At the ML-DFT-HSE06 level, the (102) surface of Sr24MoW7O48 (P42/mcm) (from the bulk band edges) shows an ionization energy of 5.26 eV.
At the ML model of a dielectric-dependent hybrid with spin–orbit coupling level, the NaTaO3/SrTi0.75Sn0.25O3 interface, (001) orientation, at the in-plane lattice constant of PbSnO3 (remark: this method failed a lab check) shows a band offset VBM(NaTaO3) − VBM(SrSn0.25Ti0.75O3) of -0.08 eV.
According to ML-DFT-r2SCAN, a (105)-oriented surface of tetragonal Cs3O(NO2) (I4cm) (from the bulk band edges) has an ionization energy of 2.00 eV.
At the ML-DFT-r2SCAN level, CoMoB glass (atomic ratio Co:Mo:B = 50:2:48) (remark: a learned potential made the glass; the modulus is about 15% above a fully relaxed glass's) shows an E of 233 GPa.
At the ML-DFT-r2SCAN level, monoclinic K5Na6La3Mg3Te3O34 (C2) shows an effective mass of a hole (m*h) of 10.6 m_0.
According to ML-DFT-HSE06, a (31-2)-oriented surface of monoclinic Mg2W3O8 (Cm) (from the bulk band edges) has an ionization energy of 5.64 eV.
At the ML-DFT-r2SCAN level, tetragonal NaGaH4 (I41/amd) shows an incompressibility of 20.2 GPa.
According to ML-r2SCAN+rVV10 with HSE06 band edges, a CaMg2As2(0001)/HfS2(0001) heterostructure has a band offset VBM(CaMg2As2) − VBM(HfS2) of 1.54 eV.